Compound; Symmetry; Theory; Predicted energy gap [eV]
Se2H8Ag2ClN5O3S2; P-1; ML-hybrid DFT (HSE06); 3.7
SrCoF4; I4/mcm; ML-hybrid DFT (HSE06); 5.2